Approximate values from a learned model for materials that may not exist (not calculations)

monoclinic Ba₂In₃Ge₄Te₅As₃Se₃ (C2/c) was studied in ML-r2SCAN+rVV10, where its predicted direct-gap volume deformation potential a_V equals 1.38 eV.

Ba2ZnO3 (Cmc21) was studied in ML-r2SCAN meta-GGA, where its predicted direct-gap volume deformation potential a_V equals -3.38 eV.

Within ML-r2SCAN meta-GGA, rhombohedral Ba₇CaPd₂O₁₂ (R32) is found to have a predicted direct-gap volume deformation potential a_V of -0.61 eV.

orthorhombic Cs₂WO₄ (Pnma) was studied in ML-r2SCAN meta-GGA, where its predicted direct-gap volume deformation potential a_V equals -3.62 eV.

Within ML-r2SCAN+U, Na2NiGaF8 (Cm) is found to have a predicted direct-gap volume deformation potential a_V of -0.24 eV.

Within ML-r2SCAN meta-GGA, Y2MgNiAs2O11 (Pbcn) is found to have a predicted direct-gap volume deformation potential a_V of -0.92 eV.

Within ML-r2SCAN+U+rVV10, orthorhombic Mn₇Tl₅Br₄Cl₁₈ (Cmcm) is found to have a predicted direct-gap volume deformation potential a_V of 2.11 eV.

rhombohedral KScHf₃CN₄ (R3m) was studied in ML-r2SCAN meta-GGA, where its predicted direct-gap volume deformation potential a_V equals 0.97 eV.

Within ML-r2SCAN meta-GGA, monoclinic Sr₃VO₅ (P2/c) is found to have a predicted direct-gap volume deformation potential a_V of 0.39 eV.

triclinic AlSn₂V₃(BiO₄)₆ (P1) was studied in ML-r2SCAN+U, where its predicted direct-gap volume deformation potential a_V equals 0.27 eV.

tetragonal Cd₄BeSe₅ (I4̄) was studied in ML-r2SCAN meta-GGA, where its predicted direct-gap volume deformation potential a_V equals -2.83 eV.

Within ML-r2SCAN+rVV10, monoclinic AgCdGa₂Te₂Se₂ (C2) is found to have a predicted direct-gap volume deformation potential a_V of -2.57 eV.

Pb5HfO8 (P2/m) was studied in ML-r2SCAN+rVV10, where its predicted direct-gap volume deformation potential a_V equals 1.29 eV.

monoclinic NaCuMgTiO₄ (P2₁/m) was studied in ML-r2SCAN+U, where its predicted direct-gap volume deformation potential a_V equals -0.11 eV.

Mg4Pb2S9O24 (P1) was studied in ML-r2SCAN meta-GGA, where its predicted direct-gap volume deformation potential a_V equals -1.67 eV.

monoclinic Ba₅Ga₆O₁₄ (P2₁/c) was studied in ML-r2SCAN meta-GGA, where its predicted direct-gap volume deformation potential a_V equals -3.67 eV.

Within ML-r2SCAN+rVV10, triclinic C₁₀H₁₄I₂ClN (P1̄) is found to have a predicted direct-gap volume deformation potential a_V of 0.31 eV.

CsLi2Cl3 (Pbcn) was studied in ML-r2SCAN+rVV10, where its predicted direct-gap volume deformation potential a_V equals -4.00 eV.

monoclinic Ca₂EuSbO₆ (P2₁/c) was studied in ML-r2SCAN meta-GGA, where its predicted direct-gap volume deformation potential a_V equals -1.45 eV.

rhombohedral K₂Pt(IO₃)₆ (R3̄) was studied in ML-r2SCAN meta-GGA, where its predicted direct-gap volume deformation potential a_V equals -0.53 eV.

monoclinic NbV₃Cu₂As₄P₂O₂₄ (P2₁/c) was studied in ML-r2SCAN+U, where its predicted direct-gap volume deformation potential a_V equals 0.30 eV.

tetragonal CH₃O₇PrS (P4₃) was studied in ML-r2SCAN+rVV10 (remark: 4f levels left out), where its predicted direct-gap volume deformation potential a_V equals -0.21 eV.

cubic TeW₂Se₃S₃ (P2₁3) was studied in ML-r2SCAN meta-GGA, where its predicted direct-gap volume deformation potential a_V equals 0.68 eV.

Within ML-r2SCAN meta-GGA, Cd4Te3S (P-43m) is found to have a predicted direct-gap volume deformation potential a_V of -2.43 eV.

orthorhombic La₃ScO₆ (Cmc2₁) was studied in ML-r2SCAN meta-GGA, where its predicted direct-gap volume deformation potential a_V equals -0.16 eV.

Ca2MnSb2 (Cmc21) was studied in ML-r2SCAN+rVV10, where its predicted direct-gap volume deformation potential a_V equals 3.46 eV.

Na4AsPdRu2F16 (P-1) was studied in ML-r2SCAN meta-GGA, where its predicted direct-gap volume deformation potential a_V equals 0.16 eV.

monoclinic SrC₄N₃H₅I₂ (P2₁/m) was studied in ML-r2SCAN+rVV10, where its predicted direct-gap volume deformation potential a_V equals 0.38 eV.

Within ML-r2SCAN meta-GGA, triclinic HfSnSe₃ (P1̄) is found to have a predicted direct-gap volume deformation potential a_V of 3.14 eV.

rhombohedral SrGe(BO₃)₂ (R3̄) was studied in ML-r2SCAN meta-GGA, where its predicted direct-gap volume deformation potential a_V equals -6.48 eV.

Within ML-r2SCAN+rVV10, cubic LiBr (Fm3̄m) is found to have a predicted direct-gap volume deformation potential a_V of -5.17 eV.